# Learned estimates of DFT results for materials that may not exist (not simulated directly)

Zn2Ge2AsP3 (C2), P monovacancy
functional: ML-r²SCAN with HSE06 band edges
remark: further charges may be stable
donor level (+/0) above Ev: 0.46 eV

Pb5Ti5O14 (lead titanium oxide) (P1), Pt in an interstitial position
functional: ML-r²SCAN with HSE06 band edges
remark: further charges may be stable
donor level (+/0) above Ev: 0.64 eV

octalithium plumbate (Li8PbO6) (R-3), N atom occupying an O lattice site
functional: ML-HSE06
remark: further charges may be stable
donor level (+/0) above Ev: 1.33 eV

Cd2TeSe (P-4m2), In atom occupying a Cd lattice site
functional: ML-r²SCAN+rVV10 with HSE06 band edges
remark: further charges may be stable
donor level (+/0) above Ev: 1.35 eV

Ge9N10 (P63/m), O on N's site
functional: ML-HSE06
remark: further charges may be stable
donor level (+/0) above Ev: 2.43 eV

titanium disulphide (TiS2) (P-3m1), Li in an interstitial position
functional: ML-r²SCAN+rVV10 with HSE06 band edges
remark: further charges may be stable
donor level (+/0) above Ev: 0.59 eV

BaAuGaSe3 (barium gold gallium selenide) (C2/m), Hf atom occupying an Au lattice site
functional: ML-HSE06
remark: further charges may be stable
donor level (+/0) above Ev: 1.37 eV

Bi2ErO4Cl (P4/mmm), F atom occupying an O lattice site
functional: ML-HSE06
remark: further charges may be stable; 4f levels left out
donor level (+/0) above Ev: 2.46 eV

Fr4PtO4 (francium platinum oxide) (P42/n), Cl atom occupying an O lattice site
functional: ML-r²SCAN with HSE06 band edges
remark: further charges may be stable
donor level (+/0) above Ev: 1.08 eV

CsSbH2Cl8 (P-1), W atom occupying a Sb lattice site
functional: ML-r²SCAN+rVV10 with HSE06 band edges
remark: further charges may be stable
donor level (+/0) above Ev: 1.74 eV

Dy2O3 (C2/m), Nd on Dy's site
functional: ML-r²SCAN with HSE06 band edges
remark: further charges may be stable; 4f levels left out
donor level (+/0) above Ev: 0.50 eV

Ti3V2O11 (titanium vanadium oxide) (C2), Al atom occupying a vanadium lattice site
functional: ML-HSE06
remark: further charges may be stable
donor level (+/0) above Ev: 0.81 eV